an ML model of a dielectric-dependent hybrid + SOC predicts that BaHf0.5Ti0.5O3/Ba0.5Sr0.5ZrO3 on LaAl0.75Ga0.25O3(001) (remark: this method failed a lab check) has a barrier height for electrons going from BaHf₀.₅Ti₀.₅O₃ to Ba₀.₅Sr₀.₅ZrO₃ of 0.89 eV.
ML-DFT-r2SCAN gives the Se impurity in Pd at T = 900 K a Gibbs free energy of grain boundary segregation of -0.68 eV.
ML-r2SCAN+rVV10 with HSE06 band edges predicts that C2/c Ta2O5(100) on C2/c BiVO4(110) has a barrier height for holes going from Ta₂O₅ to BiVO₄ of -0.95 eV.
ML-r2SCAN+rVV10 gives amorphous Te40Ge16S44 (remark: a learned potential made the glass) a formation energy per atom of -0.09 eV/atom.